Estimates for ideal, clean interfaces

## F-43m GaN(100) on P4mm BaTiO3(100)
surrogate r2SCAN+rVV10 results
ideal work of separation: 2.06 J/m²

## TaIrTe₄ (001)/Ag₃PS₄ (010) stack
surrogate r2SCAN+rVV10 results
remark: this method failed a lab check: work of separation
ideal work of separation: 0.39 J/m²

## F-43m NbFeSb(110) on Pna21 BiInO3(010)
surrogate r2SCAN+rVV10 results
ideal work of separation: 2.37 J/m²

## C2/m Y2Si2O7(110) on P-3m1 Pr2O3(0001)
surrogate r2SCAN+rVV10 results
ideal work of separation: 1.68 J/m²

## Ag₃Sn (100)/TlI (010) stack
surrogate r2SCAN+rVV10 results
remark: this method failed a lab check: work of separation
ideal work of separation: 0.52 J/m²

## Ta₄AlC₃ (0001)/Li₂CeP₂ (0001) stack
surrogate r2SCAN+rVV10 results
remark: this method failed a lab check: work of separation
ideal work of separation: 2.07 J/m²

## Cmcm Nb2B3(010) on P-4m2 CdZnTe2(100) [zincblende (110)]
surrogate r2SCAN+rVV10 results
remark: this method failed a lab check: work of separation
ideal work of separation: 1.91 J/m²

## Pb(001) on Sb2O3(100) (valentinite structure)
surrogate r2SCAN+rVV10 results
remark: this method failed a lab check: a work of adhesion's change between two substrates
ideal work of separation: 0.22 J/m²

## MnBi (10-10)/RbGeI₃ (110) stack
surrogate r2SCAN+rVV10 results
remark: this method failed a lab check: work of separation
ideal work of separation: 0.47 J/m²

## ErMg (110)/cubic ZnS (110) stack
surrogate r2SCAN+rVV10 results
remark: this method failed a lab check: work of separation
ideal work of separation: 2.08 J/m²

## CrSb (10-10)/tetragonal YSi₂ (103) stack
surrogate r2SCAN+rVV10 results
ideal work of separation: 1.52 J/m²

## MoN (10-10)/SrTiO₃ (100) stack
surrogate r2SCAN+rVV10 results
remark: this method failed a lab check: work of separation
ideal work of separation: 2.32 J/m²

## TiAl (001)/NiSb₂ (010) stack
surrogate r2SCAN+rVV10 results
ideal work of separation: 3.34 J/m²

## Dy₂O₂Te (101)/PbTi₃O₇ (001) stack
surrogate r2SCAN+rVV10 results
ideal work of separation: 1.87 J/m²

## ZrB₁₂ (100)/Cr₃C (011) stack
surrogate r2SCAN+rVV10 results
ideal work of separation: 5.11 J/m²

## YPtSb (100)/LiZnN (100) stack
surrogate r2SCAN+rVV10 results
ideal work of separation: 1.26 J/m²